However they are worded, all statements below give machine-learned estimates of the named method's results, not calculations or measurements. Some random noise has been added.

With exchange and correlation described by estimated r²SCAN, the best-site segregation energy (interface minus semiconductor interior) for sulfur on the Si sublattice at the plane of contact between Cr3Si and SiGe(110) (remark: an idealized interface) is about -1.8 eV.
Question: For gallium on the Si sublattice at the TiB/Si(110) interface (remark: an idealized interface), what is the best-site segregation energy in estimated r²SCAN? Answer: -1.3 eV.
The estimated r²SCAN result for the interfacial work of separation (both surfaces relaxed, impurity retained by the one that binds it more strongly) of Mg(0001) bonded to β-YF3-type YF3(010) with an amount of sulfur equivalent to 1/2 ML in between (remark: not checked against measurements) is about 0.6 J/m^2.
Result for a copper dopant on a lanthanum site next to the aluminum self-interstitial in rhombohedral LaAlO3, estimated HSE level, complex binding energy (isolated defects minus complex) for neutral pair from neutral constituents: 8.1 eV.
Note that the estimated HSE incremental interstitial binding energy for the ruthenium interstitial attached to a vacancy whose nearest neighbours include two B in silicon-I (remark: all defects neutral) is 4.4 eV.
For ζ-Fe2N-type Mo2C(111) covered first with hydrogen at an areal density of 8.2 nm^-2 and then with RuAl(110) (remark: this method has passed no lab check, and failed one on pairs that react), the relaxed separation energy per unit area at the estimated r²SCAN+rVV10 level of theory is about 2.8 J/m^2.
The table lists the estimated r²SCAN solute segregation energy (energy with the dopant at its preferred interface site less that with it in the semiconductor) for the Pt_i defect in the interfacial region of Y5Si3/Ge(001) (remark: an idealized interface) as about -4.6 eV.
With the estimated r²SCAN+rVV10 functional, the impurity-modified work of separation for the Al(111)/B-terminated aluminium diboride-type ZrB2(0001) interface with 4.9e14 atoms/cm² of chlorine (remark: this method has passed no lab check, and failed one on pairs that react) works out to 2.12 J/m^2.
